Estimates for ideal, clean interfaces

crystal	functional	remark	result
tetragonal Zr₅Te₄(110) deposited on cubic ScSe(100)	ML-predicted r2SCAN+rVV10	-	interface separation energy 0.86 J m-2
cubic Yb(100) deposited on hexagonal Dy(0001)	ML-predicted r2SCAN+rVV10	-	interface separation energy 1.67 J m-2
Cu₃Au(111) on a Li₂CO₃(001) substrate	ML-predicted r2SCAN+rVV10	this method failed a lab check: a work of adhesion's change between two substrates	work of interfacial separation per unit area 0.52 J m-2
Sr(001) on a VN(110) substrate	ML-predicted r2SCAN+rVV10	this method has passed no lab check, and failed one on pairs that react	work of interfacial separation per unit area 2.21 J m-2
cubic Sc₃InN(111) deposited on cubic LaTe(100)	ML-predicted r2SCAN+rVV10	-	interface separation energy 1.41 J m-2
cubic ScS(100) deposited on cubic HoTl(100)	ML-predicted r2SCAN+rVV10	-	interface separation energy 1.87 J m-2
zinc-blende BN(100) deposited on trigonal HfS₂(0001)	ML-predicted r2SCAN+rVV10	-	interface separation energy 0.4 J m-2
P-3m1 SnS2(0001) on Pnma MoO3(100)	ML-predicted r2SCAN+rVV10	-	interface separation energy 0.15 J m-2